All values below are estimates from a machine-learned model of what the named method would give, not calculations or measurements. Some random noise has been added.

Surrogate r2SCAN+rVV10 relaxed work of adhesion for the Ti(0001)/Ga-terminated Ti2GaC(0001) (211 MAX type) stack with 10.6 atoms/nm² of S between the layers (remark: this method has passed no lab check, and failed one on pairs that react): 0.9 J m-2.
With exchange and correlation described by surrogate r2SCAN+rVV10, the relaxed interfacial work of separation for an overlayer of Cu(001) on RuO2(100) (rutile type) with B at an areal density of 6.0 nm^-2 at the buried interface (remark: this method has passed no lab check, and failed one on pairs that react) is 1.7 J m-2.
Checked the surrogate r²SCAN relaxed work of adhesion for V(110) in contact with YOF(0001) (rhombohedral oxyfluoride type) across an interface containing H impurities at 2.0e14 cm⁻² (remark: not checked against measurements) and got 0.6 J m-2.
Note on Ag(001)/WO2(111) (tugarinovite type) with an amount of Mg equivalent to 3/4 ML between film and substrate (remark: this method has passed no lab check, and failed one on pairs that react): impurity-modified work of separation with surrogate r2SCAN+rVV10 is 2.0 J m-2.
The surrogate r²SCAN separation energy per unit area (after relaxation, impurity kept on the side that minimizes the energy) for the Au(001)/ScB2(10-11) (aluminium diboride type) interface with O impurities at 2.9e14 cm⁻² (remark: not checked against measurements) is 1.1 J m-2.
